# Values estimated by a neural network for known or invented materials

When cubic Rh2BeSe4 (Fd-3m, #227) is calculated with ML-r2SCAN meta-GGA, the effective mass of a hole (m*h) is 1.68 m_0.
We ran ML-r2SCAN meta-GGA on SmSF (P4/nmm) and found that its effective mass of a hole (m*h) is 0.73 m_0.
We ran ML-r2SCAN meta-GGA on MgZr(SO4)3 (R3c) and found that its effective mass of a hole (m*h) is 9.5 m_0.
We ran ML-r2SCAN meta-GGA on triclinic TcReRbCsO8 (P-1, #2) and found that its effective mass of a hole (m*h) is 20.5 m_0.
We ran ML-r2SCAN+rVV10 on Sn8F10N4O2 (P21/c) and found that its effective mass of a hole (m*h) is 2.11 m_0.
We ran ML-r2SCAN meta-GGA on CaSnGe2O6 (C2/c) and found that its effective mass of a hole (m*h) is 2.37 m_0.
When monoclinic SeOF2 (P21/c, #14) is calculated with ML-r2SCAN+rVV10, the effective mass of a hole (m*h) is 4.1 m_0.
We ran ML-r2SCAN+U on triclinic Hf5Co7O18 (P1, #1) and found that its effective mass of a hole (m*h) is 12.3 m_0.
When WO2Br2 (Cmcm) is calculated with ML-r2SCAN+rVV10, the effective mass of a hole (m*h) is 1.13 m_0.
When orthorhombic CoNiAg2F7 (Imma, #74) is calculated with ML-r2SCAN+U, the effective mass of a hole (m*h) is 10.7 m_0.
When C8H20NiO8 (P-1) is calculated with ML-r2SCAN+rVV10, the effective mass of a hole (m*h) is 13.6 m_0.
We ran ML-r2SCAN+rVV10 on monoclinic C13Br24N2O (P2/c, #13) and found that its effective mass of a hole (m*h) is 5.4 m_0.
We ran ML-r2SCAN meta-GGA on monoclinic Bi13Cu2BO22 (C2, #5) and found that its effective mass of a hole (m*h) is 10.5 m_0.
When rhombohedral Co3SeF3 (R-3, #148) is calculated with ML-r2SCAN meta-GGA, the effective mass of a hole (m*h) is 5.4 m_0.
We ran ML-r2SCAN+rVV10 on triclinic C10H10Br8N2Sn (P-1, #2) and found that its effective mass of a hole (m*h) is 7.1 m_0.
We ran ML-r2SCAN+rVV10 on B11H9BrO4 (P21) and found that its effective mass of a hole (m*h) is 11.2 m_0.
We ran ML-r2SCAN+rVV10 on triclinic C8H10CuN8O6 (P-1, #2) and found that its effective mass of a hole (m*h) is 19.5 m_0.
We ran ML-r2SCAN meta-GGA on Hf2Be4SiF20 (P-1) and found that its effective mass of a hole (m*h) is 28.4 m_0.
We ran ML-HSE06 with spin-orbit coupling where it matters, averaged at 300 K, over all directions on Zn6Cd4Sn5O20 (P-31m) and found that its ⟨mh*⟩ (HSE06) is 3.4 m_0.
We ran ML-r2SCAN meta-GGA on trigonal HfEuCaLi2F10 (P-3m1, #164) and found that its effective mass of a hole (m*h) is 48 m_0.
When triclinic C18H30Br2N6O8 (P-1, #2) is calculated with ML-r2SCAN+rVV10, the effective mass of a hole (m*h) is 11.0 m_0.
We ran ML-r2SCAN+rVV10 on In2SnO4 (Pc) and found that its effective mass of a hole (m*h) is 1.61 m_0.
When orthorhombic C14H12InN5O8 (Aea2, #41) is calculated with ML-r2SCAN+rVV10, the effective mass of a hole (m*h) is 9.1 m_0.
We ran ML-r2SCAN+rVV10 on orthorhombic CuFeC4N4 (Cmcm, #63) and found that its effective mass of a hole (m*h) is 5.9 m_0.
When triclinic Li8H10Br2N6O2Zn (P-1, #2) is calculated with ML-r2SCAN+rVV10, the effective mass of a hole (m*h) is 7.8 m_0.
We ran ML-r2SCAN meta-GGA on hexagonal V4HfSe8 (P63/mmc, #194) and found that its effective mass of a hole (m*h) is 2.21 m_0.
We ran ML-r2SCAN+rVV10 on orthorhombic WBe3N4 (Pmn21, #31) and found that its effective mass of a hole (m*h) is 1.30 m_0.
When orthorhombic Na2CsF3 (Imm2, #44) is calculated with ML-r2SCAN meta-GGA, the effective mass of a hole (m*h) is 4.5 m_0.
When trigonal AlMgNaF6 (P-31c, #163) is calculated with ML-r2SCAN meta-GGA, the effective mass of a hole (m*h) is 24.4 m_0.
We ran ML-r2SCAN+rVV10 on CaIBr (Pnma) and found that its effective mass of a hole (m*h) is 1.44 m_0.
We ran ML-r2SCAN meta-GGA on LiAlW2O8 (P2/c) and found that its effective mass of a hole (m*h) is 3.7 m_0.
We ran ML-r2SCAN+rVV10 on hexagonal PdSeBr2 (P63mc, #186) and found that its effective mass of a hole (m*h) is 1.89 m_0.